compound	symmetry	system	method	remark	result
SrBr$_2$ (strontium dibromide)	Pbca	(001) surface plane	ML-r²SCAN	-	specific surface energy 0.26 J/m2
TiSiTe (2L)	-	-	ML-r²SCAN+rVV10	this method failed a lab check	separation energy per unit area 0.459 J/m2